Ca2GeClF12 (space group P1) was studied in ML-r2SCAN and HSE06, where its linear birefringence equals 0.097.
Within ML-DFT-r2SCAN, cubic RhPS (space group #198) is found to have a linear birefringence of 0.001.
Within ML-DFT-HSE06, monoclinic PrGaCuSe3 (space group #6) is found to have a linear birefringence of 0.247.
Within ML-r2SCAN+U and HSE06, rhombohedral NiSn(PrO3)2 (space group #148) is found to have a linear birefringence of 0.062.
Within ML-DFT-HSE06, orthorhombic Nb2O5 (space group #55) is found to have a linear birefringence of 0.252.
orthorhombic Hg3VTe2S2 (space group #35) was studied in ML-DFT-r2SCAN, where its linear birefringence equals 0.268.
LuInPb4O7 (space group Cm) was studied in ML-r2SCAN and HSE06, where its linear birefringence equals 0.089.
monoclinic KScHf2O6 (space group #10) was studied in ML-r2SCAN0, of the electrons alone, at long wavelengths, where its linear birefringence equals 0.152.
triclinic GdY2Sc8MoN13 (space group #2) was studied in ML-HSE06, on the structure from r2SCAN, of the electrons alone, at long wavelengths, where its linear birefringence equals 0.054.
monoclinic ZrZnSnF8 (space group #14) was studied in ML-r2SCAN and r2SCAN+rVV10, where its linear birefringence equals 0.038.
monoclinic LiMgVO4 (space group #13) was studied in ML-r2SCAN+U and HSE06, where its linear birefringence equals 0.129.
triclinic KPr(SO4)2 (space group #2) was studied in ML-DFT-HSE06, where its linear birefringence equals 0.051.
Within ML-DFT-r2SCAN, tetragonal LuBi2O4Cl (space group #123) is found to have a linear birefringence of 0.143.
Within ML-DFT-HSE06, orthorhombic CuC2P3 (space group #63) is found to have a linear birefringence of 0.478.
orthorhombic Fe4VO7 (space group #63) was studied in ML-DFT-HSE06, where its linear birefringence equals 0.130.
Y2CuS4 (space group P21/c) was studied in ML-DFT-r2SCAN, where its linear birefringence equals 0.089.
Within ML-r2SCAN and HSE06, monoclinic Mg2CuF8 (space group #12) is found to have a linear birefringence of 0.378.
orthorhombic PtC4O4 (space group #72) was studied in ML-r2SCAN and r2SCAN+rVV10, where its linear birefringence equals 0.371.
cubic Rb2NaRhF6 (space group #225) was studied in ML-DFT-HSE06, where its linear birefringence equals 0.001.
Within ML-DFT-HSE06, BaWF7 (space group P21/m) is found to have a linear birefringence of 0.023.
Within ML-DFT-r2SCAN, Ag2PtS2 (space group Cmc21) is found to have a linear birefringence of 0.515.
Within ML-DFT-HSE06, monoclinic PrCr3SbPbO10 (space group #14) is found to have a linear birefringence of 0.053.
Within ML-r2SCAN, of the electrons alone, at long wavelengths, rhombohedral NaTaSe3 (space group #161) is found to have a linear birefringence of 0.345.
rhombohedral K6SeO6 (space group #148) was studied in ML-DFT-HSE06, where its linear birefringence equals 0.010.
Within ML-DFT-HSE06, Na2CdZr2S6 (space group Cc) is found to have a linear birefringence of 0.412.
monoclinic Na2TaF4 (space group #14) was studied in ML-DFT-HSE06, where its linear birefringence equals 0.059.
monoclinic Zn3O(SeO4)2 (space group #11) was studied in ML-DFT-HSE06, where its linear birefringence equals 0.029.
triclinic ZrZn2Cd2W2O12 (space group #1) was studied in ML-r2SCAN, of the electrons alone, at long wavelengths, where its linear birefringence equals 0.095.
Within ML-DFT-HSE06, monoclinic NbVPtO6 (space group #12) is found to have a linear birefringence of 0.268.
Within ML-r2SCAN, of the electrons alone, at long wavelengths, orthorhombic Rb2Mg2Al(PO4)3 (space group #45) is found to have a linear birefringence of 0.010.
trigonal Ni2CoF6 (space group #164) was studied in ML-r2SCAN0, of the electrons alone, at long wavelengths, where its linear birefringence equals 0.053.
trigonal Ti2SnO6 (space group #162) was studied in ML-B3LYP, of the electrons alone, at long wavelengths, where its linear birefringence equals 0.224.